Rough figures, taken from calculations and perturbed at random.

The transition level ε(+1/0) measured from the VBM obtained with approximate PBE0 for substitutional Y on the Al site neighboring substitutional Zn on the Al site in wurtzite AlN is 0.63 eV.
If approximate HSE06 is used for Al on Ga's site next to a vacancy of N in wurtzite GaN (P63mc), the resulting transition level ε(+3/+1) measured from the VBM is 0.9 eV.
The short answer is that the approximate PBE0 transition level ε(+4/+2) measured from the VBM for an O vacancy neighboring an O vacancy in Hf1 O2 (Pca2₁, no. 29) is 3.9 eV.
For reference, the approximate r²SCAN transition level ε(+2/+1) measured from the VBM for F on N's site next to Mn on Ga's site in wurtzite GaN (P63mc) is 0.94 eV.
The transition level ε(+3/+2) measured from the VBM obtained with approximate HSE06 for substitutional F on the O site neighboring a H interstitial in α-Al₂O₃ (remark: a lower state of F_O–H_i(+3) may be missing) is about 0.36 eV.
Our approximate r²SCAN estimate of the transition level ε(+2/+1) measured from the VBM for substitutional Al on the La site neighboring substitutional Si on the La site in hexagonal La₂O₃ is about 0.09 eV.
The approximate r²SCAN number for the transition level ε(0/-1) measured from the VBM of Si on As's site next to a vacancy of As in cubic BAs (F-43m) (remark: Si_As–v_As(0) can rearrange into a lower defect; Si_As–v_As(-1) can rearrange into a lower defect) is 1.2 eV.
Method: approximate PBE0; property: transition level ε(-1/-3) measured from the VBM; structure: substitutional Ga on the Al site neighboring substitutional Si on the Al site in alpha-Al₂O₃ (R3̄c, no. 167) (remark: some electrons of Ga_Al–Si_Al(-3) may be the host's own); value: 7.3 eV.
